ML-r²SCAN gives a dilute Ti solute in Sn [I41/amd] a heat of solution ΔH_sol from the pure element of 0.63 eV. ML-r²SCAN predicts that the SrMo₃O₁₀(1 0 0) surface [P2₁/c, #14] has an ionization energy of 7.92 eV. ML-r2SCAN with HSE06 band edges gives Zr on Y's site in SrY2O4 [Fd-3m] (remark: further charges may be stable) a trap level E_t − E_v (1+/0) of 4.90 eV. ML-r2SCAN+rVV10 predicts that C14H8MnN8 [P21] has a formation enthalpy of 0.10 eV per atom. ML-r²SCAN gives Nb₂Co₂InSb [I-42d, #122] an electron effective mass of 1.00 m_0. ML-HSE06 + spin-orbit coupling predicts that In₀.₂₅Ga₀.₇₅As₀.₀₆₂₅P₀.₉₃₇₅/In₀.₃₇₅Al₀.₁₈₇₅Ga₀.₄₃₇₅As grown on In₀.₁₈₇₅Ga₀.₈₁₂₅As(001) (remark: this method failed a lab check) has a valence band step from In₀.₃₇₅Al₀.₁₈₇₅Ga₀.₄₃₇₅As to In₀.₂₅Ga₀.₇₅As₀.₀₆₂₅P₀.₉₃₇₅ of -0.24 eV. ML-r²SCAN predicts that the ScTi₃N₄(1 1 0) surface [Cmmm, #65] has a surface energy σ of 2.95 J m⁻². ML-r²SCAN predicts that Ba₁₂Zr₉Mo₂O₃₆ [R-3m, #166] (remark: without LO-TO splitting) has a top zone-centre optical mode of 837 1/cm. ML-r2SCAN+rVV10 gives C₈H₁₂Br₂N₆O₄ [C2/c, #15] an electron effective mass of 5.4 m_0. ML-r²SCAN gives InGa₄Bi [F-43m, #216] a formation enthalpy of 0.20 eV per atom. ML-HSE06+D3 predicts that TiMo17Se36 [P-6m2] has a predicted VBM–CBM gap of 0.12 eV. ML-HSE gives Sb on S's site in SiS2 [I-42d] (remark: further charges may be stable) a trap level E_t − E_v (1+/0) of 1.26 eV. ML-r²SCAN gives Hf2FePdSb2 [I-42d] a predicted VBM–CBM gap of 0.98 eV. an ML model of the study of a defect (r2SCAN+rVV10, against HSE06's band edges) predicts that a Cl interstitial defect in MgZn₂Te₃ [Cc, #9] (remark: further charges may be stable) has a defect formation energy (DFE) with E_F at the center of the band gap, under defect-favoring growth conditions of 2.03 eV. ML-HSE predicts that C7H11CuBr2O2 [C2/m] has a predicted VBM–CBM gap of 3.40 eV. ML-r2SCAN+rVV10 gives KHgF₃ (100) (Pm-3m) with an YSb (100) (Fm-3m) overlayer, coincidence cell 2 (remark: this method failed a lab check) a work per unit area to separate the interface into two free surfaces of 2.40 J m⁻².